ZnCdSe (Zn content 87.5%)/InAs heterostructure on Ge(110) by ML-HSE06 + spin-orbit coupling (remark: this method failed a lab check) => conduction-band offset (InAs minus Zn0.875Cd0.125Se) -0.60 eV
AlAs/AlAsP (P content 12.5%) heterostructure on Ge(110) by ML-HSE06 + spin-orbit coupling (remark: this method failed a lab check) => conduction-band offset (AlAs0.875P0.125 minus AlAs) -0.03 eV
Ge0.875Sn0.125/Si0.03125Ge0.96875 on Si(110) by ML-HSE06 + spin-orbit coupling (remark: this method failed a lab check) => conduction-band offset (Si0.03125Ge0.96875 minus Ge0.875Sn0.125) 0.27 eV
In0.3125Ga0.6875As0.4375P0.125Sb0.4375/In0.5625Al0.1875Ga0.25As heterostructure on InP(001) by ML-HSE06 + spin-orbit coupling (remark: this method failed a lab check) => conduction-band offset (In0.5625Al0.1875Ga0.25As minus In0.3125Ga0.6875As0.4375P0.125Sb0.4375) -0.19 eV
InGaAs (In content 37.5%)/InAlAs (In content 25%) heterostructure on GaP0.6875Sb0.3125(001) by ML-HSE06 + spin-orbit coupling (remark: this method failed a lab check) => conduction-band offset (In0.25Al0.75As minus In0.375Ga0.625As) 0.51 eV
Al0.4375Ga0.5625As0.9375Sb0.0625/AlAs on GaAs(001) by ML-HSE06 + spin-orbit coupling (remark: this method failed a lab check) => conduction-band offset (AlAs minus Al0.4375Ga0.5625As0.9375Sb0.0625) -0.25 eV
InAs0.4375P0.5625/In0.9375Ga0.0625P on In0.375Al0.625As(001) by ML-HSE06 + spin-orbit coupling (remark: this method failed a lab check) => conduction-band offset (In0.9375Ga0.0625P minus InAs0.4375P0.5625) 0.21 eV
In0.1875Al0.75Ga0.0625N/AlGaN (Al content 81.25%) heterostructure on GaN(0001) by ML-HSE06 + spin-orbit coupling (remark: this method failed a lab check) => conduction-band offset (Al0.8125Ga0.1875N minus In0.1875Al0.75Ga0.0625N) 0.76 eV
AlGaSb (Al content 12.5%)/In0.6875Al0.3125As0.8125Sb0.1875 heterostructure on InAs(001) by ML-HSE06 + spin-orbit coupling (remark: this method failed a lab check) => conduction-band offset (In0.6875Al0.3125As0.8125Sb0.1875 minus Al0.125Ga0.875Sb) -0.59 eV
HgCdTe (Hg content 62.5%)/Hg0.3125Zn0.5625Cd0.125Te heterostructure on Zn0.125Cd0.875Te(001) by ML-HSE06 + spin-orbit coupling (remark: this method failed a lab check) => conduction-band offset (Hg0.3125Zn0.5625Cd0.125Te minus Hg0.625Cd0.375Te) 0.56 eV
InGaAs (In content 31.25%)/InGaAs (In content 6.25%) heterostructure on AlAs(001) by ML-HSE06 + spin-orbit coupling (remark: this method failed a lab check) => conduction-band offset (In0.0625Ga0.9375As minus In0.3125Ga0.6875As) 0.20 eV
SiGe (Ge content 90.625%)/ZnSTe (Te content 68.75%) heterostructure on ZnS0.25Te0.75(001) by ML-HSE06 + spin-orbit coupling (remark: this method failed a lab check) => conduction-band offset (ZnS0.3125Te0.6875 minus Si0.09375Ge0.90625) 0.66 eV
AlGaN (Al content 18.75%)/ZnO heterostructure on GaN(0001) by ML-HSE06 + spin-orbit coupling (remark: this method failed a lab check) => conduction-band offset (ZnO minus Al0.1875Ga0.8125N) -0.61 eV
In0.1875Ga0.8125P/In0.625Ga0.375As0.6875Sb0.3125 on GaAs(001) by ML-HSE06 + spin-orbit coupling (remark: this method failed a lab check) => conduction-band offset (In0.625Ga0.375As0.6875Sb0.3125 minus In0.1875Ga0.8125P) -0.53 eV
In0.0625Al0.9375As0.3125P0.6875/Al0.3125Ga0.6875As0.6875Sb0.3125 on InP(110) by ML-HSE06 + spin-orbit coupling (remark: this method failed a lab check) => conduction-band offset (Al0.3125Ga0.6875As0.6875Sb0.3125 minus In0.0625Al0.9375As0.3125P0.6875) 0.14 eV
Al0.375Ga0.625As0.4375Sb0.5625/In0.6875Ga0.3125As0.125P0.875 on GaAs0.3125Sb0.6875(001) by ML-HSE06 + spin-orbit coupling (remark: this method failed a lab check) => conduction-band offset (In0.6875Ga0.3125As0.125P0.875 minus Al0.375Ga0.625As0.4375Sb0.5625) -0.50 eV
In0.875Ga0.125As0.125P0.875/In0.3125Al0.6875As0.9375P0.0625 heterostructure on GaAs(001) by ML-HSE06 + spin-orbit coupling (remark: this method failed a lab check) => conduction-band offset (In0.3125Al0.6875As0.9375P0.0625 minus In0.875Ga0.125As0.125P0.875) 0.43 eV
In0.25Ga0.75As/In0.0625Al0.9375As0.1875P0.8125 on AlP(001) by ML-HSE06 + spin-orbit coupling (remark: this method failed a lab check) => conduction-band offset (In0.0625Al0.9375As0.1875P0.8125 minus In0.25Ga0.75As) -0.17 eV
In0.1875Al0.8125As/In0.3125Al0.3125Ga0.375As on GaAs(110) by ML-HSE06 + spin-orbit coupling (remark: this method failed a lab check) => conduction-band offset (In0.3125Al0.3125Ga0.375As minus In0.1875Al0.8125As) -0.05 eV
In0.1875Ga0.8125As0.75P0.25/Zn0.6875Mg0.3125S0.875Se0.125 heterostructure on GaAs(001) by ML-HSE06 + spin-orbit coupling (remark: this method failed a lab check) => conduction-band offset (Zn0.6875Mg0.3125S0.875Se0.125 minus In0.1875Ga0.8125As0.75P0.25) 0.32 eV
AlGaN (Al content 87.5%)/In0.0625Al0.25Ga0.6875N heterostructure on Al0.1875Ga0.8125N(0001) by ML-HSE06 + spin-orbit coupling (remark: this method failed a lab check) => conduction-band offset (In0.0625Al0.25Ga0.6875N minus Al0.875Ga0.125N) -1.05 eV
GaAsSb (Sb content 31.25%)/GaP heterostructure on Ge(110) by ML-HSE06 + spin-orbit coupling (remark: this method failed a lab check) => conduction-band offset (GaP minus GaAs0.6875Sb0.3125) 0.06 eV
In0.8125Ga0.1875As0.6875P0.3125/InP on GaSb(001) by ML-HSE06 + spin-orbit coupling (remark: this method failed a lab check) => conduction-band offset (InP minus In0.8125Ga0.1875As0.6875P0.3125) 0.32 eV
ZnSe0.3125Te0.6875/InP on InAs(001) by ML-HSE06 + spin-orbit coupling (remark: this method failed a lab check) => conduction-band offset (InP minus ZnSe0.3125Te0.6875) -0.71 eV
CdS0.25Se0.4375Te0.3125/MgSe heterostructure on GaSb(110) by ML-HSE06 + spin-orbit coupling (remark: this method failed a lab check) => conduction-band offset (MgSe minus CdS0.25Se0.4375Te0.3125) 0.96 eV
GaAsSb (Sb content 56.25%)/InGaAs (In content 25%) heterostructure on In0.75Al0.25As(001) by ML-HSE06 + spin-orbit coupling (remark: this method failed a lab check) => conduction-band offset (In0.25Ga0.75As minus GaAs0.4375Sb0.5625) -0.39 eV
InP/ZnCdSe (Zn content 75%) heterostructure on In0.25Al0.75As(001) by ML-HSE06 + spin-orbit coupling (remark: this method failed a lab check) => conduction-band offset (Zn0.75Cd0.25Se minus InP) 0.10 eV
In0.25Al0.75P/Si on Ge(001) by ML-HSE06 + spin-orbit coupling (remark: this method failed a lab check) => conduction-band offset (Si minus In0.25Al0.75P) -0.53 eV
InPSb (Sb content 50%)/Cd0.5Mg0.5Se0.625Te0.375 heterostructure on InP(001) by ML-HSE06 + spin-orbit coupling (remark: this method failed a lab check) => conduction-band offset (Cd0.5Mg0.5Se0.625Te0.375 minus InP0.5Sb0.5) 0.31 eV
ZnSTe (Te content 93.75%)/ZnCdSe (Zn content 6.25%) heterostructure on GaAs(001) by ML-HSE06 + spin-orbit coupling (remark: this method failed a lab check) => conduction-band offset (Zn0.0625Cd0.9375Se minus ZnS0.0625Te0.9375) -1.26 eV
In0.75Ga0.25As/Si0.03125Ge0.96875 on In0.375Ga0.625As(001) by ML-HSE06 + spin-orbit coupling (remark: this method failed a lab check) => conduction-band offset (Si0.03125Ge0.96875 minus In0.75Ga0.25As) 0.30 eV
AlGaN (Al content 18.75%)/In0.25Al0.125Ga0.625N heterostructure on GaN(0001) by ML-HSE06 + spin-orbit coupling (remark: this method failed a lab check) => conduction-band offset (In0.25Al0.125Ga0.625N minus Al0.1875Ga0.8125N) -0.73 eV